Estimated by a model fitted to DFT

* monoclinic zirconium dioxide, O on the Zr site complexed with C in an interstitial position (O_Zr–Cᵢ): ML-estimated hybrid DFT (HSE06) (remark: shallow levels aren't counted) (0/2+) level relative to the valence band maximum 2.86 eV
* monoclinic hafnia, C in an interstitial position complexed with Ni in an interstitial position (Cᵢ–Niᵢ): ML-predicted hybrid DFT (HSE06) E_bind for (Cᵢ-Niᵢ) (q = 0) from Cᵢ (q = 0) + Niᵢ (q = 0) (isolated defects minus complex) 1.16 eV
* α-aluminum oxide, substitutional Be on the Al site complexed with substitutional Ca on the Al site (BeAl–CaAl): estimated hybrid DFT (HSE06) E_bind for (Be_Al-Ca_Al) (q = +2) from Be_Al (q = +1) + Ca_Al (q = +1) (isolated defects minus complex) 0.88 eV
* AlN (P63mc), As migration by the interstitial mechanism, wurtzite, charge +1: estimated DFT (r2SCAN) migration barrier 1.13 eV
* 4H-silicon carbide (P6₃mc, no. 186), substitutional Al on the Si site complexed with substitutional Zn on the C site (AlSi–ZnC): ML-hybrid DFT (HSE06) (remark: shallow levels aren't counted) (2-/-) level relative to the valence band maximum 1.97 eV
* β-gallium(III) oxide, substitutional N on the O site complexed with an O interstitial (N_O–Oᵢ): surrogate hybrid DFT (HSE06) (remark: shallow levels aren't counted) (3-/-) level relative to the valence band maximum 3.88 eV
* wurtzite gallium nitride (P6₃mc, no. 186), substitutional La on the Ga site complexed with a N vacancy (LaGa–VN): ML-estimated hybrid DFT (HSE06) (remark: shallow levels aren't counted) (-/0) level relative to the valence band maximum 3.11 eV